Machine-learning estimates, not calculations

[estimated HSE06] InGaZnO4 (space group P2/m), Si_In substitutional defect in the first coordination shell of the Ta_Zn substitutional defect, an ordered alloy (remark: shallow levels aren't counted): transition level above valence band (+3/+2) = 2.53 eV
[ML-predicted HSE06] C (space group Fd-3m), Be on the C site next to a Cl atom at an interstitial site (remark: shallow levels aren't counted): transition level above valence band (+1/0) = 1.27 eV
[surrogate HSE06] Hf0.5Zr0.5O2 in hafnia's polar orthorhombic form, with Hf and Zr in alternate (001) planes, nearest-neighbour configuration of one Al atom in place of a host Zr atom and W occupying one Zr site (remark: shallow levels aren't counted): +2/+1 level relative to the VBM = 0.72 eV
[ML-estimated HSE06] α-Al2O3 (space group R-3c), F atom at an interstitial site beside La on the Al site (remark: shallow levels aren't counted): ε(+2/+1) − E_V = 0.35 eV